Estimates, from a fitted model

# ML-estimated highest zone-center phonon frequency [cm⁻¹]; ML-estimated formation enthalpy [eV atom⁻¹]; ML-estimated Debye temperature [kelvin]
CaGd$_2$ZnO$_5$ = 665, -3.24, 407
SnMoO$_4$ = 772, -1.94, 531
GdFeSO2 = 593, -2.42, 338
CrFeSb = 279, -0.08, 351
Cs$_2$WO$_4$ = 910, -2.35, 155
RbV(GeO3)2 = 925, -2.18, 399
AuSCl = 444, -0.19, 130
Na$_4$BeP$_2$ = 709, -0.50, 332
KPtTe2 = 177, -0.63, 165
TaSiAlO$_6$ = 1090, -3.20, 613
TiSe$_3$ = 347, -1.01, 233
Bi$_4$O$_3$ = 393, -0.84, 170
BiMgO$_3$ = 605, -1.88, 395
Fe7HMg3O14 = 979, -2.02, 582
Pb$_2$MgSeS$_6$ = 440, -0.54, 215
Ba2CuCrO6 = 856, -2.27, 314